Neural-network predictions for real and hypothetical materials (not simulated directly).

We ran ML-r²SCAN+rVV10 on a stack of two VBr$_2$ monolayers (remark: this method failed a lab check) and found that its work of separation is 0.21 J/m². When bilayer Sb2SeS2 is calculated with ML-r²SCAN+rVV10 (remark: this method failed a lab check), the work of separation is 0.29 J/m². We ran ML-r²SCAN+rVV10 on a stack of two NaTa$_2$S$_4$ monolayers (remark: this method failed a lab check) and found that its work of separation is 0.38 J/m². We ran ML-r²SCAN+rVV10 on bilayer Sb2Se2S (remark: this method failed a lab check) and found that its work of separation is 0.30 J/m². We ran ML-r²SCAN+rVV10 on a stack of two MnBr$_2$ monolayers (remark: this method failed a lab check) and found that its work of separation is 0.20 J/m². When bilayer TaInTe4 is calculated with ML-r²SCAN+rVV10 (remark: this method failed a lab check), the work of separation is 0.32 J/m². When a stack of two YS$_3$ monolayers is calculated with ML-r²SCAN+rVV10 (remark: this method failed a lab check), the work of separation is 0.33 J/m². We ran ML-r²SCAN+rVV10 on bilayer TaO2I (remark: this method failed a lab check) and found that its work of separation is 0.28 J/m². When a stack of two CrOI monolayers is calculated with ML-r²SCAN+rVV10 (remark: this method failed a lab check), the work of separation is 0.27 J/m². We ran ML-r²SCAN+rVV10 on bilayer CrSiTe3 (remark: this method failed a lab check) and found that its work of separation is 0.27 J/m². When a stack of two CuTeAs monolayers is calculated with ML-r²SCAN+rVV10 (remark: this method failed a lab check), the work of separation is 0.39 J/m². We ran ML-r²SCAN+rVV10 on a stack of two Y$_2$GeI$_2$ monolayers (remark: this method failed a lab check) and found that its work of separation is 0.22 J/m². We ran ML-r²SCAN+rVV10 on bilayer (BrO)2SeO4 (remark: this method failed a lab check) and found that its work of separation is 0.26 J/m². When a stack of two MnCl$_3$ monolayers is calculated with ML-r²SCAN+rVV10 (remark: this method failed a lab check), the work of separation is 0.20 J/m². We ran ML-r²SCAN+rVV10 on a stack of two ZrSe(OH)$_2$ monolayers (remark: this method failed a lab check) and found that its work of separation is 0.60 J/m². We ran ML-r²SCAN+rVV10 on a stack of two In$_2$Se$_5$ monolayers (remark: this method failed a lab check) and found that its work of separation is 0.32 J/m². When a stack of two Sb$_2$TeS$_2$ monolayers is calculated with ML-r²SCAN+rVV10 (remark: this method failed a lab check), the work of separation is 0.30 J/m². We ran ML-r²SCAN+rVV10 on a stack of two TaOsTe$_4$ monolayers (remark: this method failed a lab check) and found that its work of separation is 0.36 J/m². When bilayer 1T-Nb2CS2 is calculated with ML-r²SCAN+rVV10 (remark: this method failed a lab check), the work of separation is 0.39 J/m². When a stack of two WLi$_2$S$_4$ monolayers is calculated with ML-r²SCAN+rVV10 (remark: this method failed a lab check), the work of separation is 0.18 J/m². We ran ML-r²SCAN+rVV10 on a stack of two CoSnS$_4$ monolayers (remark: this method failed a lab check) and found that its work of separation is 0.43 J/m². We ran ML-r²SCAN+rVV10 on a stack of two ThTe$_2$Br$_2$ monolayers (remark: this method failed a lab check) and found that its work of separation is 0.23 J/m². When a stack of two NiSc$_2$Se$_4$ monolayers is calculated with ML-r²SCAN+rVV10 (remark: this method failed a lab check), the work of separation is 0.33 J/m². We ran ML-r²SCAN+rVV10 on a stack of two AlSnTe monolayers (remark: this method failed a lab check) and found that its work of separation is 0.23 J/m². When bilayer Mg2Al2Te5 is calculated with ML-r²SCAN+rVV10 (remark: this method failed a lab check), the work of separation is 0.23 J/m². When bilayer NiI2 is calculated with ML-r²SCAN+rVV10 (remark: this method failed a lab check), the work of separation is 0.23 J/m². We ran ML-r²SCAN+rVV10 on a stack of two La$_2$PBr$_2$ monolayers (remark: this method failed a lab check) and found that its work of separation is 0.20 J/m². When a stack of two PtTe monolayers is calculated with ML-r²SCAN+rVV10 (remark: this method failed a lab check), the work of separation is 0.71 J/m². When bilayer Ge2Bi2Se5 is calculated with ML-r²SCAN+rVV10 (remark: this method failed a lab check), the work of separation is 0.31 J/m². When a stack of two Ge$_2$AgF$_{12}$ monolayers is calculated with ML-r²SCAN+rVV10 (remark: this method failed a lab check), the work of separation is 0.28 J/m². When bilayer LiNb2S4 is calculated with ML-r²SCAN+rVV10 (remark: this method failed a lab check), the work of separation is 0.39 J/m². When a stack of two TlGeS monolayers is calculated with ML-r²SCAN+rVV10 (remark: this method failed a lab check), the work of separation is 0.32 J/m².